Surrogate-model predictions

Task: estimate the ML-predicted HSE06 result for the (Na_{i} + Na_{i}) complex in α-quartz SiO2 (P3_221).
Answer: binding energy of the complex (Na_{i}[1−] + Na_{i}[1+] -> (Na_{i}-Na_{i})[0], > 0 is attractive) 2.23 eV

Q: What does estimated HSE06 give for the (K_{i} + Sn_{Hf}) complex in baddeleyite-type HfO2?
A: The binding energy of the complex (Fermi level at the host's own trapped hole's level, > 0 is attractive) is 0.17 eV.

Q: What does ML-predicted HSE06 give for N on O's site next to Si on O's site in beta-Ga2O3 (C2/m)?
A: The binding energy of the complex (neutral pair from neutral constituents, > 0 is attractive) is 1.64 eV.

Q: What does ML-predicted HSE06 give for the (Si_{O} + Sc_{Al}) complex in α-Al2O3 (R-3c)?
A: The binding energy of the complex (Sc_{Al}[0] + Si_{O}[1+] -> (Sc_{Al}-Si_{O})[1+], > 0 is attractive) is 0.7 eV.

Q: What does surrogate HSE06 give for the (H_{i} + P_{Zn}) complex in wurtzite ZnO?
A: The binding energy of the complex (P_{Zn}[3+] + H_{i}[1+] -> (P_{Zn}-H_{i})[4+], > 0 is attractive) is -1.08 eV.

Q: What does ML-estimated HSE06 give for K on Zn's site next to Ti on Zn's site in zinc-blende ZnS (F-43m)?
A: The binding energy of the complex (K_{Zn}[1−] + Ti_{Zn}[1+] -> (K_{Zn}-Ti_{Zn})[0], > 0 is attractive) is 0.6 eV.

Q: What does surrogate HSE06 give for the (N_{i} + Sr_{Mg}) complex in rock-salt MgO?
A: The binding energy of the complex (Sr_{Mg}[0] + N_{i}[1+] -> (Sr_{Mg}-N_{i})[1+], > 0 is attractive) is 0.33 eV.

Q: What does ML-estimated HSE06 give for the (Mo_{W} + Al_{W}) complex in 2H-WSe2?
A: The binding energy of the complex (Al_{W}[2−] + Mo_{W}[0] -> (Al_{W}-Mo_{W})[2−], > 0 is attractive) is -0.14 eV.

Task: estimate the ML-predicted HSE06 result for the (Cl_{i} + Ag_{Si}) complex in diamond cubic Si (Fd-3m).
Answer: binding energy of the complex (neutral pair from neutral constituents, > 0 is attractive) 1.56 eV

Q: What does ML-predicted HSE06 give for the (Mo_{Ga} + I_{P}) complex in zinc-blende GaP (F-43m)?
A: The binding energy of the complex (neutral pair from neutral constituents, > 0 is attractive) is 1.3 eV.

Q: What does ML-predicted HSE06 give for the (Co_{i} + Se_{N}) complex in cubic BN?
A: The binding energy of the complex (neutral pair from neutral constituents, > 0 is attractive) is 2.24 eV.

Task: estimate the ML-predicted HSE06 result for F on As's site next to O on As's site in zinc-blende GaAs (F-43m).
Answer: binding energy of the complex (F_{As}[2+] + O_{As}[1+] -> (F_{As}-O_{As})[3+], > 0 is attractive) 0.12 eV

Task: estimate the ML-HSE06 result for the (O_{i} + Zn_{Ga}) complex in wurtzite GaN.
Answer: binding energy of the complex (Zn_{Ga}[1−] + O_{i}[1+] -> (Zn_{Ga}-O_{i})[0], > 0 is attractive) 1.03 eV

Q: What does ML-predicted HSE06 give for the (Lu_{Hf} + Ca_{Hf}) complex in monoclinic HfZrO4 (Pc) (long-range-ordered alloy)?
A: The binding energy of the complex (Ca_{Hf}[0] + Lu_{Hf}[0] -> (Ca_{Hf}-Lu_{Hf})[0], > 0 is attractive) is 0.7 eV.

Q: What does estimated HSE06 give for the (H_{i} + Cd_{Si}) complex in β-Si3N4 (P6_3/m)?
A: The binding energy of the complex (Cd_{Si}[2−] + H_{i}[1−] -> (Cd_{Si}-H_{i})[3−], > 0 is attractive) is -0.79 eV.

Task: estimate the estimated HSE06 result for Ta on Ti's site next to Zr on Ti's site in tetragonal SrTiO3 (I4/mcm).
Answer: binding energy of the complex (Fermi level at the host's own trapped hole's level, > 0 is attractive) -0.13 eV

Q: What does ML-predicted HSE06 give for the (H_{i} + C_{O}) complex in α-quartz GeO2 (P3_121)?
A: The binding energy of the complex (C_{O}[1−] + H_{i}[1+] -> (C_{O}-H_{i})[0], > 0 is attractive) is 2.83 eV.

Task: estimate the surrogate HSE06 result for the (N_{i} + B_{C}) complex in 4H-SiC.
Answer: binding energy of the complex (B_{C}[1+] + N_{i}[2+] -> (B_{C}-N_{i})[3+], > 0 is attractive) 3.52 eV

Q: What does surrogate HSE06 give for the (Pd_{C} + B_{C}) complex in diamond (C)?
A: The binding energy of the complex (B_{C}[1−] + Pd_{C}[2+] -> (B_{C}-Pd_{C})[1+], > 0 is attractive) is 3.16 eV.

Q: What does ML-estimated HSE06 give for Al on Y's site next to Sn on Y's site in cubic Y2O3 (Ia-3)?
A: The binding energy of the complex (Al_{Y}[1−] + Sn_{Y}[1−] -> (Al_{Y}-Sn_{Y})[2−], > 0 is attractive) is 0.3 eV.

Q: What does ML-HSE06 give for the (Cr_{i} + P_{S}) complex in 2H-WS2?
A: The binding energy of the complex (Fermi level in the middle of the gap, > 0 is attractive) is 1.23 eV.

Q: What does ML-HSE06 give for Te on N's site next to interstitial Ni in wurtzite AlN (P63mc)?
A: The binding energy of the complex (neutral pair from neutral constituents, > 0 is attractive) is 0.97 eV.

Task: estimate the ML-HSE06 result for the (Re_{Ge} + Co_{Si}) complex in zinc-blende SiGe (F-43m) (long-range-ordered alloy).
Answer: binding energy of the complex (Fermi level at the conduction band minimum, > 0 is attractive) 0.77 eV

Q: What does ML-estimated HSE06 give for Cu on Sn's site next to Si on Sn's site in rutile SnO2 (P42/mnm)?
A: The binding energy of the complex (neutral pair from neutral constituents, > 0 is attractive) is 0.84 eV.

Q: What does ML-estimated HSE06 give for the (Zn_{Zr} + Mo_{Zr}) complex in monoclinic ZrO2 (P2_1/c)?
A: The binding energy of the complex (Mo_{Zr}[2+] + Zn_{Zr}[1+] -> (Mo_{Zr}-Zn_{Zr})[3+], > 0 is attractive) is 0.01 eV.

Q: What does ML-estimated HSE06 give for the (Cu_{Mo} + Be_{Mo}) complex in 2H-MoS2?
A: The binding energy of the complex (Be_{Mo}[2−] + Cu_{Mo}[1−] -> (Be_{Mo}-Cu_{Mo})[3−], > 0 is attractive) is 0.08 eV.

Q: What does ML-HSE06 give for the (La_{Zn} + Fe_{In}) complex in monoclinic InGaZnO4 (P2/m) (long-range-ordered alloy)?
A: The binding energy of the complex (Fermi level at the conduction band minimum, > 0 is attractive) is 0.56 eV.

Task: estimate the ML-HSE06 result for the (F_{i} + Mg_{Si}) complex in hafnon (HfSiO4).
Answer: binding energy of the complex (Fermi level in the middle of the gap, > 0 is attractive) -0.41 eV

Q: What does ML-predicted HSE06 give for the (Cr_{i} + W_{La}) complex in A-type La2O3?
A: The binding energy of the complex (W_{La}[2−] + Cr_{i}[0] -> (W_{La}-Cr_{i})[2−], > 0 is attractive) is 1.82 eV.

Q: What does ML-HSE06 give for the (Ga_{As} + F_{As}) complex in cubic AlAs?
A: The binding energy of the complex (Fermi level at the valence band maximum, > 0 is attractive) is 0.21 eV.

Q: What does ML-HSE06 give for the (W_{Ce} + Ga_{Ce}) complex in ceria (CeO2) (Fm-3m)?
A: The binding energy of the complex (Ga_{Ce}[0] + W_{Ce}[2+] -> (Ga_{Ce}-W_{Ce})[2+], > 0 is attractive) is 0.52 eV.

Task: estimate the surrogate HSE06 result for the (Ge_{i} + As_{Ge}) complex in diamond-cubic Ge.
Answer: binding energy of the complex (neutral pair from neutral constituents, > 0 is attractive) 0.52 eV